Estimates, from a fitted model

# ML-estimated energy gap [eV]; ML-estimated polycrystalline bulk modulus [gigapascals]; ML-estimated Young's modulus [GPa]
LaPb6S7Br: 1.3, 42, 55
CuHg2AlS4: 1.4, 68, 63
Cu2Mn0.98Pt0.02GeS4: 2.2, 80, 73
Sb0.5Bi1.5S3: 1.3, 35, 44
InLi1.3125Ag0.4375Sb5.75Se11: 0.9, 36, 38
RbMn0.01Ni1.99Se3: 0.71, 27, 33
TiO1.92Se0.08 (P4_2/mnm): 2.6, 200, 240
diboron triselenide: 2.3, 18, 30